A fitted model's guesses

We ran ML-r²SCAN on V_O× in trigonal SrBAsO5 (strontium boroarsenate) (space group P31) (O-rich conditions) and found that its formation energy is 2.02 eV.
When V_Li× in orthorhombic Li4O(O2) (space group Fddd) (Li-rich conditions) is calculated with ML-r²SCAN, the formation energy is 3.65 eV.
We ran ML-r²SCAN on V_Pt× in trigonal La2SiGe4Pt (space group P-31m) (Pt-rich conditions) and found that its formation energy is 2.54 eV.
When Vac_Ge× in cubic V6CoGe (space group Pm-3) (Ge-rich conditions) is calculated with ML-r²SCAN, the formation energy is 4.19 eV.